Neural-network predictions

Sn(SO3)2 (P21/c), (100) surface, from the bulk band edges
functional: ML-HSE06
EA: 4.8 eV

(10$\bar{1}$0)-oriented portlandite calcium dihydroxide surface, from the bulk band edges
functional: ML-HSE06
EA: 0.0 eV